{"compound": "Mg3N3Nb5", "space_group": "P-31m", "system": "(0001) slab", "method": "ML-DFT-r2SCAN", "WF [eV]": 4.00}
{"compound": "Sr2CuAtO6", "space_group": "C2/m", "system": "(010) surface", "method": "ML-DFT-r2SCAN", "WF [eV]": 5.28}
{"compound": "Fe2CrAl", "space_group": "Fm-3m", "system": "(110) surface", "method": "ML-DFT-r2SCAN", "WF [eV]": 4.69}
{"compound": "MgPt3Sr2Zn4", "space_group": "P-4m2", "system": "(210) slab", "method": "ML-DFT-r2SCAN", "WF [eV]": 3.38}
{"compound": "Cu2LaSi", "space_group": "Cmcm", "system": "(061) slab", "method": "ML-DFT-r2SCAN", "WF [eV]": 3.42}
{"compound": "N2Zr3", "space_group": "Immm", "system": "(013) slab", "method": "ML-DFT-r2SCAN", "WF [eV]": 3.02}
{"compound": "In7Pd5Sr", "space_group": "Imm2", "system": "(110) slab", "method": "ML-DFT-r2SCAN", "WF [eV]": 3.85}
{"compound": "PVS", "space_group": "P213", "system": "(210) surface", "method": "ML-DFT-r2SCAN", "WF [eV]": 5.17}